Learned estimates of DFT results (not first-principles results).

[ML-PBE0] Sr2SH2 [P-3m1]: static dielectric constant = 10
[ML-r²SCAN+U] Ba2BiCoO5 [P-1, no. 2]: mean linear thermal expansion at 300 K = 14 ppm/K
[ML-r²SCAN+rVV10] F-43m TmNiSb(110) on P-4m2 AlInP2(001) [zincblende (100)] (remark: this method failed a lab check): work of separation = 1.5 J/m²
[ML-r²SCAN with HSE06 band edges] interface between Ta5Si3 and H-terminated diamond(111) (remark: this method failed a lab check): electron barrier = 4.8 eV
[ML-r²SCAN] Nb14WZr [Cmmm, no. 65]: estimated band gap = 0.0 eV
[ML-r²SCAN on a learned potential's paths] GdN4NbSi [Pnma, no. 62], migration of the Nb vacancy, ion charge: 3, path: the easiest: migration barrier = 2.5 eV
[an ML model of a dielectric-dependent hybrid with spin–orbit coupling] β-AlGaO3/β-AlIn0.25Ga0.75O3 on β-Ga2O3(010) (remark: this method failed a lab check): electron barrier from the first layer into the second = -0.5 eV
[ML-r²SCAN] Sc6Fe16Ga7Sb [I4/mmm]: shear modulus = 50 GPa
[ML-r²SCAN+rVV10] CsIn2Sb2(001) slab [Immm, no. 71]: surface energy = 0.3 J/m²
[ML-r²SCAN] HgLi2O4Si [I-42m, no. 121]: shear modulus = 41 GPa
[ML-r²SCAN] Al2AuSc(110) slab [Fm-3m, no. 225]: work function = 4.0 eV
[ML-r²SCAN+rVV10 with HSE06 band edges] P2_1/c As2Se3(010) on top of Pm-3m BaSnO3(110): valence offset (film less substrate) = 2.1 eV
[ML-GGA-PBEsol] V2MoPtC4 [Amm2]: shear modulus = 188 GPa
[ML-r²SCAN] interface between VNi3 and AlN(0001): interface energy = 2.5 J/m²
[ML-DFT-LDA] CaGdPt [Pnma, no. 62]: shear modulus = 21 GPa
[ML-r²SCAN+rVV10] amorphous Ag94Zr6 oxide (remark: a learned potential made the glass): formation energy = -0.7 eV/atom
[ML-r²SCAN+rVV10] ML BiOCl supported on VN(100): unrelaxed work of separation = 0.4 J/m²
[ML-r²SCAN with HSE06 band edges] CdP2 [P4_32_12, no. 96], C(P) center, in the growth limit that most favours this defect (remark: further charges may be stable): formation energy with Fermi level in mid gap = 2.2 eV
[ML-r²SCAN+D3] amorphous Ge17Sb29Se33Te21 (remark: a learned potential made the glass): formation energy = -0.1 eV/atom
[ML-r²SCAN+rVV10 with HSE06 band edges] C2/c Bi2Se3O10(11-1) on I4/m CsAgO(110): valence offset (film less substrate) = -2.1 eV
[ML-r²SCAN] amorphous SiO2/HfO2 interface modified by an oxide layer of 50 at.% Sr and 50 at.% V on a cation basis (remark: a learned potential made the glass; this method failed a lab check; the HfO2 is largely crystalline): threshold shift = -0.62 V
[ML-r²SCAN] C4Ga2Hf5 [Cmce, no. 64]: mean linear thermal expansion at 300 K = 7 ppm/K
[ML-r²SCAN+rVV10] AlAsSe [Pnma], (001) surface: ionization energy = 5.5 eV
[ML-r²SCAN+U] LiO6TaZr2 [C2/c, no. 15], V(O)^{×} center, O-rich limit: formation energy = 6.2 eV
[ML-r²SCAN+rVV10] FeNaS2 [C2/c, no. 15] (remark: without LO-TO splitting): highest zone-center phonon = 389 cm⁻¹
[ML-HSE06 with spin–orbit coupling] In0.0625Ga0.9375As/Hg0.25Zn0.75S on Ge(110) (remark: this method failed a lab check): electron barrier from the first layer into the second = -0.3 eV
[ML-r²SCAN+rVV10] LaP2Ru(001) slab [P2_1/m, no. 11]: work function = 3.9 eV
[ML-GGA-PBEsol] P4Zr3 [P4_2/mbc, no. 135]: shear modulus = 65 GPa
[ML-HSE06 on a learned potential's paths] AlAs4Sc3 [P-43m, no. 215], Al interstitial migration, ion charge: 3, path: the easiest: migration barrier = 0.8 eV
[an ML model of a dielectric-dependent hybrid with spin–orbit coupling] La0.5Bi0.5InO3/BaSnO3 on Ba0.5Pb0.5HfO3(001) (remark: this method failed a lab check): hole barrier from the first layer into the second = 1.1 eV
[ML-DD-RSH-CAM] CaGe2O6Zn [C2/c, no. 15], Li(Zn) center (remark: further charges may be stable): transition level above valence band (0/-1) = 2.3 eV
[ML-r²SCAN] Cu2PtSn [Pmmn, no. 59]: plasma frequency = 6.8 eV